# Machine-learning estimates for known or invented materials (not simulated directly)

- a-Sb$_{37}$Ge$_{10}$S$_{42}$Se$_{11}$: ML-r2SCAN+rVV10 (remark: a learned potential made the glass) Young's modulus 20.9 GPa
- amorphous Ta97Nb3 oxide: ML-r2SCAN+rVV10 (remark: a learned potential made the glass) Young's modulus 92 GPa
- amorphous Hf54Al22Y16Ta8 oxide: ML-r2SCAN+rVV10 (remark: a learned potential made the glass) Young's modulus 141 GPa
- amorphous 28.2Ta$_2$O$_5$–47.4GeO$_2$–24.4HfO$_2$ (mol%): ML-r2SCAN+rVV10 (remark: a learned potential made the glass) Young's modulus 82 GPa
- amorphous S65B35 oxynitride with 55% N: ML-r2SCAN+rVV10 (remark: a learned potential made the glass) Young's modulus 67 GPa
- amorphous Fe69W19B6C6: ML-r²SCAN (remark: a learned potential made the glass; the modulus is about 15% above a fully relaxed glass's) Young's modulus 169 GPa
- Co$_{50}$Ti$_{27}$Ta$_{16}$Fe$_7$ metallic glass: ML-r²SCAN (remark: a learned potential made the glass; the modulus is about 15% above a fully relaxed glass's) Young's modulus 140 GPa
- a-Sb$_{34}$Ge$_{19}$Te$_{39}$Se$_8$: ML-r2SCAN+rVV10 (remark: a learned potential made the glass) Young's modulus 24.7 GPa
- a-Si$_{0.96}$Ta$_{0.04}$O$_{1.677}$N$_{0.229}$: ML-r2SCAN+rVV10 (remark: a learned potential made the glass) Young's modulus 85 GPa
- amorphous Al71Ge29 oxide: ML-r2SCAN+rVV10 (remark: a learned potential made the glass) Young's modulus 135 GPa
- amorphous 75SnO$_2$–16HfO$_2$–9ZnO (mol%): ML-r2SCAN+rVV10 (remark: a learned potential made the glass) Young's modulus 130 GPa
- amorphous 51ZnO–28WO$_3$–14ZrO$_2$–7SnO$_2$ (mol%): ML-r2SCAN+rVV10 (remark: a learned potential made the glass) Young's modulus 74 GPa
- a-Ga$_{40}$S$_{60}$: ML-r2SCAN+rVV10 (remark: a learned potential made the glass) Young's modulus 42.4 GPa
- amorphous Fe89Zr11 oxynitride with 48% N: ML-r2SCAN+rVV10 (remark: a learned potential made the glass) Young's modulus 122 GPa
- amorphous Fe66B24Ga10: ML-r²SCAN (remark: a learned potential made the glass; the modulus is about 15% above a fully relaxed glass's) Young's modulus 170 GPa
- amorphous Ge3Se97: ML-r2SCAN+rVV10 (remark: a learned potential made the glass) Young's modulus 11.5 GPa
- amorphous Al46Y34Zr20 oxynitride with 25% N: ML-r2SCAN+rVV10 (remark: a learned potential made the glass) Young's modulus 133 GPa
- amorphous Ge85B15 oxide: ML-r2SCAN+rVV10 (remark: a learned potential made the glass) Young's modulus 41.2 GPa
- amorphous 60SiO$_2$–34.7MgO–5.3Al$_2$O$_3$ (mol%): ML-r2SCAN+rVV10 (remark: a learned potential made the glass) Young's modulus 88 GPa
- amorphous 35.1Ga$_2$O$_3$–47.3HfO$_2$–17.6Al$_2$O$_3$ (mol%): ML-r2SCAN+rVV10 (remark: a learned potential made the glass) Young's modulus 132 GPa
- amorphous 77HfO$_2$–23SrO (mol%): ML-r2SCAN+rVV10 (remark: a learned potential made the glass) Young's modulus 117 GPa
- a-Hf$_{0.61}$W$_{0.39}$O$_{2.016}$N$_{0.249}$: ML-r2SCAN+rVV10 (remark: a learned potential made the glass) Young's modulus 98 GPa
- amorphous 56.2SnO$_2$–39.6ZnO–4.2In$_2$O$_3$ (mol%): ML-r2SCAN+rVV10 (remark: a learned potential made the glass) Young's modulus 118 GPa
- a-Si$_{28}$Se$_{14}$Te$_{58}$: ML-r2SCAN+rVV10 (remark: a learned potential made the glass) Young's modulus 14.9 GPa
- amorphous 87.4SiO$_2$–9.3Al$_2$O$_3$–3.3ZnO (mol%): ML-r2SCAN+rVV10 (remark: a learned potential made the glass) Young's modulus 71 GPa
- Cu$_{62}$Ni$_{16}$P$_{22}$ metallic glass: ML-r²SCAN (remark: a learned potential made the glass; the modulus is about 15% above a fully relaxed glass's) Young's modulus 92 GPa
- amorphous Sn59S32Se9: ML-r2SCAN+rVV10 (remark: a learned potential made the glass) Young's modulus 32.7 GPa
- a-As$_{24}$Si$_6$Se$_{33}$Te$_{37}$: ML-r2SCAN+rVV10 (remark: a learned potential made the glass) Young's modulus 16.2 GPa
- amorphous 51.3MgO–44TiO$_2$–4.7La$_2$O$_3$ (mol%): ML-r2SCAN+rVV10 (remark: a learned potential made the glass) Young's modulus 118 GPa
- amorphous 44.9Bi$_2$O$_3$–55.1PbO (mol%): ML-r2SCAN+rVV10 (remark: a learned potential made the glass) Young's modulus 31.0 GPa
- amorphous Zn66Se27Sn7 oxide: ML-r2SCAN+rVV10 (remark: a learned potential made the glass) Young's modulus 75 GPa
- a-C$_{39}$B$_{48}$N$_{13}$ (2.727 g/cm3): ML-r2SCAN+rVV10 (remark: a learned potential made the glass) Young's modulus 398 GPa